Estimates, from a fitted model

For each compound: ML-estimated band gap [eV]; ML-estimated volume per atom [Å³]; ML-estimated Debye characteristic temperature [kelvin]; ML-estimated thermal conductivity [W/(m K)]
Se11SiTb6: 1.8 24.1 240 0.86
H6C6WO6: 3.3 10.85 250 3.00
B4Ga3O12Tb: 6.0 9.54 590 4.70
Hf0.9Zr0.1O2: 5.5 11.42 480 4.99
Ag3Te3Tm: 0.56 26.6 160 0.419
MoGeO4 (P63/mmc): 1.4 10.43 600 7.4
BrCs6Dy21S34: 2.4 27.4 230 1.20
Nb4Al0.92In0.08O8 (F-43m): 0.63 11.63 550 3.98
BaN2Pb (R-3m): 0.9 19.49 230 3.82
Fe1.31Ga0.69O3: 2.2 10.48 580 8.4
Ag4Te4Zr: 1.2 28.4 150 0.493
GaAs0.94N0.06: 1.2 21.9 350 12.9
BaCoO6Se2 (Pnma): 3.5 15.21 290 1.57
CuHg2AlS4 (I-4): 1.3 21.4 220 1.02
Pr2TeO1.4S0.6 (I4/mmm): 2.4 23.0 250 2.83
KGa2HgSbTe6: 1.3 33.2 140 0.480
Zn1.1Cu1.95Sn0.96Te0.24Se3.76: 1.0 23.2 250 2.66
FNi8O15Y5: 3.4 11.30 510 4.55
RbErCdTe3: 1.8 35.0 140 0.77
Ca2YGaTe5: 1.1 31.2 200 0.86
CuNaO3Sn: 2.3 13.45 370 2.90
Cd3Sb3Tl: 0.33 30.1 160 1.05
Al5O18Se2Ti2V: 3.6 13.11 490 2.51
Ba5.1Sr0.9HfGa2Se11: 2.1 29.3 200 0.54
BNaO3Zn: 3.2 11.28 420 2.70
Na3SBr0.66I0.34: 3.3 26.2 260 1.42
AgLaSrTe3: 1.6 32.1 180 0.92
Cu3In2S2: 1.1 17.90 240 10.4
Cs3F6H8Tl: 5.5 17.00 150 0.67
H6Mn3O27P2Se6: 3.4 12.46 330 1.53
Na2.76Cs0.24P: 1.2 25.4 300 1.26
La0.43Y0.57H3: 2.3 10.31 450 3.80